β-Ga2O3(010) covered by Hf5Ge3
functional: ML-r2SCAN with HSE06 band edges
remark: this method failed a lab check
electron Schottky barrier: 0.13 eV

AlAs(001) covered by ScNi2Ga
functional: ML-r2SCAN with HSE06 band edges
remark: this method failed a lab check
electron Schottky barrier: 0.55 eV

ZnSe(001) covered by Nb3In
functional: ML-r2SCAN with HSE06 band edges
remark: this method failed a lab check
electron Schottky barrier: 1.12 eV

LaPb3 on ZnO(10-10)
functional: ML-r2SCAN with HSE06 band edges
remark: this method failed a lab check
electron Schottky barrier: -0.27 eV

Si(100) covered by Mg2Er
functional: ML-r2SCAN with HSE06 band edges
remark: this method failed a lab check; 4f levels left out
electron Schottky barrier: 0.11 eV

YAu on Cd2SeTe(110)
functional: ML-r2SCAN with HSE06 band edges
remark: this method failed a lab check
electron Schottky barrier: -0.33 eV

SiGe(100) covered by NbZn3
functional: ML-r2SCAN with HSE06 band edges
remark: this method failed a lab check
electron Schottky barrier: 0.59 eV

6H-SiC(000-1) covered by AuPb2
functional: ML-r2SCAN with HSE06 band edges
remark: this method failed a lab check
electron Schottky barrier: 1.35 eV

RhO2 on InAs(001)
functional: ML-r2SCAN with HSE06 band edges
remark: this method failed a lab check
electron Schottky barrier: -0.12 eV

LaRh3 on InGaAs2(001)
functional: ML-r2SCAN with HSE06 band edges
remark: this method failed a lab check
electron Schottky barrier: -0.25 eV

AlGaN2(000-1) covered by LaPt5
functional: ML-r2SCAN with HSE06 band edges
remark: this method failed a lab check
electron Schottky barrier: 3.00 eV

Ge(111) covered by ZrGa
functional: ML-r2SCAN with HSE06 band edges
remark: this method failed a lab check
electron Schottky barrier: 0.50 eV

O-terminated diamond(111) covered by GdSi
functional: ML-r2SCAN with HSE06 band edges
remark: this method failed a lab check; 4f levels left out
electron Schottky barrier: 3.01 eV

AlN(0001) covered by CaSi2
functional: ML-r2SCAN with HSE06 band edges
remark: this method failed a lab check
electron Schottky barrier: 2.01 eV

3C-SiC(100) covered by MoIr
functional: ML-r2SCAN with HSE06 band edges
remark: this method failed a lab check
electron Schottky barrier: 0.71 eV

Si(100) covered by NbPd3, with segregated Hf
functional: ML-r2SCAN with HSE06 band edges
remark: this method failed a lab check
electron Schottky barrier: 0.50 eV

Mg5Ga2 on 3C-SiC(001)
functional: ML-r2SCAN with HSE06 band edges
remark: this method failed a lab check
electron Schottky barrier: 0.35 eV

MgAg on ZnO(000-1)
functional: ML-r2SCAN with HSE06 band edges
remark: this method failed a lab check
electron Schottky barrier: 0.05 eV

ScSn2 on 6H-SiC(000-1)
functional: ML-r2SCAN with HSE06 band edges
remark: this method failed a lab check
electron Schottky barrier: 1.22 eV

3C-SiC(100) covered by ErPt3
functional: ML-r2SCAN with HSE06 band edges
remark: this method failed a lab check; 4f levels left out
electron Schottky barrier: 0.67 eV

O-terminated diamond(110) covered by VN
functional: ML-r2SCAN with HSE06 band edges
remark: this method failed a lab check
electron Schottky barrier: 3.53 eV

Zr3Au on Si(111), with segregated Te
functional: ML-r2SCAN with HSE06 band edges
remark: this method failed a lab check
electron Schottky barrier: 0.27 eV

ZnO(0001) covered by TaNi2Ga
functional: ML-r2SCAN with HSE06 band edges
remark: this method failed a lab check
electron Schottky barrier: -0.74 eV

SiGe(100) covered by PdTe2
functional: ML-r2SCAN with HSE06 band edges
remark: this method failed a lab check
electron Schottky barrier: 0.65 eV

GaN(10-10) covered by Ni2Si
functional: ML-r2SCAN with HSE06 band edges
remark: this method failed a lab check
electron Schottky barrier: 0.95 eV

diamond(110) covered by Mo3Si
functional: ML-r2SCAN with HSE06 band edges
remark: this method failed a lab check
electron Schottky barrier: 4.34 eV

ZrB12 on Ga2AsP(110)
functional: ML-r2SCAN with HSE06 band edges
remark: this method failed a lab check
electron Schottky barrier: 0.78 eV

3C-SiC(100) covered by Ti2AlC
functional: ML-r2SCAN with HSE06 band edges
remark: this method failed a lab check
electron Schottky barrier: 0.20 eV

β-Ga2O3(-201) covered by PtSb
functional: ML-r2SCAN with HSE06 band edges
remark: this method failed a lab check
electron Schottky barrier: 1.12 eV

FeB4 on GaN(10-10)
functional: ML-r2SCAN with HSE06 band edges
remark: this method failed a lab check
electron Schottky barrier: 0.73 eV

Ti3AlC2 on 3C-SiC(001)
functional: ML-r2SCAN with HSE06 band edges
remark: this method failed a lab check
electron Schottky barrier: 0.22 eV

ScPd on Si(110)
functional: ML-r2SCAN with HSE06 band edges
remark: this method failed a lab check
electron Schottky barrier: 0.35 eV